Formula, Symmetry, System, Theory, Remark, Result
(001)-oriented Al₂Pd₂Ca surface, "P4/nmm, no. 129", -, ML-r2SCAN+rVV10, -, surface energy per unit area 1.3 J/m2
Li₂CoSe₆, "Pbca, no. 61", -, ML-r2SCAN+rVV10, -, estimated energy band gap 0.2 eV
HfPt₃ contact on AlGaAs₂ (001), -, -, ML-r²SCAN, -, interfacial energy 1.0 J/m2
ThZrAs2, R-3m, -, ML-r²SCAN, -, estimated energy band gap 0.0 eV
HfScSi₂, "P2₁/m, no. 11", -, ML-r²SCAN, -, rigidity modulus 84 GPa
KTaO₃/BaₓPb₁₋ₓZrO₃ (x = 0.5) heterostructure on NdScO₃(001), -, -, an ML model of a dielectric-dependent hybrid + SOC, this method failed a lab check, band offset VBM(KTaO₃) − VBM(Ba₀.₅Pb₀.₅ZrO₃) -0.8 eV
Mo₅Y₃₆TeO₇₂, "P-1, no. 2", -, ML-HSE, -, electronic part of the relative permittivity (εel) 4.0
(10-2)-oriented V₁₄MnTi₂Se₇O₄₆ surface, "P2₁, no. 4", from the bulk band edges, ML-HSE, -, ionization energy 7.4 eV
amorphous Si31Ge15S54, -, -, ML-r2SCAN+D3, a learned potential made the glass, estimated electronic gap not counting tail states 2.2 eV
bilayer TiNbSe4, -, -, ML-r2SCAN+rVV10, this method failed a lab check, interlayer separation energy 0.36 J/m2
ordered Mg₀.₅Cd₀.₅Te₀.₅S₀.₅, "P3m1, no. 156", -, ML-HSE, -, estimated energy band gap 1.7 eV
AuAgBaGeSe₄, "C2, no. 5", -, ML-r2SCAN+rVV10, -, heat of formation -0.8 eV atom⁻¹
Be₂CdO₃, "C2, no. 5", -, ML-r2SCAN+rVV10, -, estimated energy band gap 2.7 eV
ErTiIr, Imma, (101) surface, ML-r²SCAN, -, r²SCAN adsorption energy of O -3.2 eV
Nb₃Ge contact on InGaAs₂ (001), -, -, ML-r2SCAN with HSE06 band edges, this method failed a lab check, barrier height ΦBn 0.0 eV
Bi₀.₂₆As₀.₃₃Te₀.₄₁ glass, -, -, ML-r²SCAN, a learned potential made the glass, total dielectric constant (electronic + ionic) 33